Surrogate-model predictions for materials that may not exist:

We ran ML-r2SCAN with HSE06's shift on amorphous Sb83Ti17 oxide (remark: a learned potential made the glass; this method failed a lab check) and found that its index of refraction (n) for 633 nm light is 2.083.

When amorphous Bi35.2Al11.7O18N35 is calculated with ML-r2SCAN with HSE06's shift (remark: a learned potential made the glass; this method failed a lab check), the index of refraction (n) for 633 nm light is 2.522.

We ran ML-r2SCAN with HSE06's shift on amorphous yttrium-silicon (57 at.% Y and 43 at.% Si, ρ = 2.316 g/cm³) (remark: a learned potential made the glass; this method failed a lab check) and found that its index of refraction (n) for 633 nm light is 2.546.

When amorphous Zn-Sn-W-O (cation ratio Zn:Sn:W = 72:16:12) is calculated with ML-r2SCAN with HSE06's shift (remark: a learned potential made the glass; this method failed a lab check), the index of refraction (n) for 633 nm light is 2.052.

We ran ML-r2SCAN with HSE06's shift on amorphous (Zr0.59Ti0.3Hf0.11)O2 (remark: a learned potential made the glass; this method failed a lab check) and found that its index of refraction (n) for 633 nm light is 2.250.

We ran ML-r2SCAN with HSE06's shift on amorphous (Si0.82Zr0.12Ti0.06)O2 (remark: a learned potential made the glass; this method failed a lab check) and found that its index of refraction (n) for 633 nm light is 1.560.

When amorphous Y74B26 oxide is calculated with ML-r2SCAN with HSE06's shift (remark: a learned potential made the glass; this method failed a lab check), the index of refraction (n) for 633 nm light is 1.902.

When amorphous (Te0.55Hf0.45)O2 is calculated with ML-r2SCAN with HSE06's shift (remark: a learned potential made the glass; this method failed a lab check), the index of refraction (n) for 633 nm light is 2.078.